Estimated by a model fitted to DFT

1. P63/mmc Hf(0001) on R-3m MgCN2(01-12): ML-predicted r2SCAN+rVV10 (remark: this method failed a lab check: work of separation) work of separation 1.15 J m-2
2. Im-3m Ta(111) on P63/mcm Hf5Si3(0001): ML-predicted r2SCAN+rVV10 work of separation 5.14 J m-2
3. YH$_2$(110) with a Ru$_2$Si(010) overlayer: ML-predicted r2SCAN+rVV10 work of separation 2.37 J m-2
4. tetragonal HfO$_2$(001) with a cubic CuI(110) overlayer: ML-predicted r2SCAN+rVV10 work of separation 0.24 J m-2
5. P63/mmc Ru(0001) on Fm-3m Co2MnSn(110): ML-predicted r2SCAN+rVV10 work of separation 4.53 J m-2
6. MnF$_2$(110) with a Hf(10-10) overlayer: ML-predicted r2SCAN+rVV10 (remark: this method failed a lab check: work of separation) work of separation 2.67 J m-2
7. W$_2$B(101) with an Ag(001) overlayer: ML-predicted r2SCAN+rVV10 (remark: this method has passed no lab check, and failed one on pairs that react) work of separation 2.98 J m-2
8. KBr(110) with an Ag(001) overlayer: ML-predicted r2SCAN+rVV10 (remark: this method failed a lab check: a work of adhesion's change between two substrates) work of separation 0.43 J m-2
9. ZrRu(100) with a TbZn(110) overlayer: ML-predicted r2SCAN+rVV10 work of separation 3.74 J m-2
10. P63/mmc Pt2B(0001) on P-3m1 PtSe2(0001): ML-predicted r2SCAN+rVV10 work of separation 1.09 J m-2
11. Ni$_3$Si(110) with a TaNi$_3$(100) overlayer: ML-predicted r2SCAN+rVV10 work of separation 4.47 J m-2
12. Nb$_3$S$_4$(10-10) with a NbP(001) overlayer: ML-predicted r2SCAN+rVV10 work of separation 3 J m-2
13. Mo$_5$Si$_3$(101) with a Ho(0001) overlayer: ML-predicted r2SCAN+rVV10 work of separation 3.61 J m-2
14. Fddd Sc2Te3(001) on Cmc21 Sr2Nb2O7(010): ML-predicted r2SCAN+rVV10 work of separation 0.76 J m-2
15. Ti$_2$GaC(0001) with a Pb(100) overlayer: ML-predicted r2SCAN+rVV10 work of separation 2.65 J m-2
16. BaTe(100) with an Al(100) overlayer: ML-predicted r2SCAN+rVV10 (remark: this method failed a lab check: work of separation) work of separation 0.52 J m-2